Surrogate-model predictions

Q: What does ML-estimated HSE06 give for the 1NN complex of the Hf_Al substitutional defect with the Sn-on-Al substitution in α-Al2O3?
A: The binding energy in the neutral charge state is 2.62 eV.

Task: estimate the ML-estimated HSE06 result for Fe substituting for Al as a nearest neighbour of Zr at a site normally held by Al in w-AlN (remark: shallow levels aren't counted).
Answer: location of ε(+1/0) above the valence band edge 2.61 eV

Task: estimate the ML-predicted HSE06 result for the first-neighbour pair formed by an extra H atom between lattice sites and an interstitial Co atom in C (Fd-3m).
Answer: charge-conserving binding energy for Co_i(+1) + H_i(+1) → Co_i–H_i(+2) -0.73 eV

Task: estimate the estimated HSE06 result for iron migration by the vacancy mechanism in HfO2 (Pca21) (polar orthorhombic, on Hf's site, paired with a vacancy of Hf, charge 0).
Answer: hopping barrier for long-range diffusion 2.74 eV

Task: estimate the estimated r2SCAN result for S atom at an interstitial site in charge state +2 in GeO2 (P42/mnm) (rutile).
Answer: energy barrier for diffusion (excluding formation) 1.37 eV

Q: What does ML-r2SCAN give for the 0 state of the Mn_Si–V_Si complex in Si (Fd-3m) (diamond-cubic)?
A: The migration barrier is 1.33 eV.

Task: estimate the ML-HSE06 result for Ga at an O site paired with a F interstitial in wurtzite ZnO (P63mc).
Answer: binding energy (positive if they attract) (Ga_O(-1) + F_i(-1) → Ga_O–F_i(-2)) 0.17 eV

Q: What does ML-HSE06 give for the Al_Si-V_Si complex in α-quartz SiO2 (remark: shallow levels aren't counted)?
A: The ε(0/-1) referenced to the valence band edge is 2.16 eV.

Task: estimate the ML-HSE06 result for the Si_W substitutional defect as a nearest neighbour of the Be_i defect in 2H-WS2 (P63/mmc).
Answer: neutral binding energy 3.57 eV

Q: What does surrogate HSE06 give for the Mg_La-Sr_La pair in hexagonal La2O3 (P-3m1)?
A: The association energy for Mg_La(+1) + Sr_La(-1) → Mg_La–Sr_La(0) is 0.59 eV.

Q: What does surrogate HSE06 give for Cd substituting Si and migrating via a Si vacancy with charge -1 in SiC (3C)?
A: The migration energy is 4.44 eV.

Q: What does ML-HSE06 give for Hf substituting for Ga immediately neighbouring the Ga interstitial in wurtzite GaN?
A: The binding energy (positive if they attract) (Hf_Ga(+1) + Ga_i(+3) → Hf_Ga–Ga_i(+4)) is -1.05 eV.

Q: What does ML-HSE06 give for an extra Cr atom between lattice sites and substitutional La on the Zr site side by side in HfZrO4 (Pc) (an ordered alloy) (remark: shallow levels aren't counted)?
A: The (+2/+1) level measured from the valence band maximum is 2.25 eV.

Task: estimate the ML-HSE06 result for a Cu atom at an interstitial site beside S at an O site in bixbyite In2O3.
Answer: binding energy associated with S_O(0) + Cu_i(+1) → S_O–Cu_i(+1) 0.41 eV

Task: estimate the estimated HSE06 result for a Mn atom at an interstitial site paired with an extra, interstitial Ni atom in β-Ga2O3 (remark: shallow levels aren't counted).
Answer: ε(+5/+4) above the valence band maximum 0.89 eV

Task: estimate the ML-HSE06 result for As replacing a Sr atom next to a N_i interstitial in tetragonal SrTiO3.
Answer: pair binding energy for a Fermi level at the conduction band's bottom 1.06 eV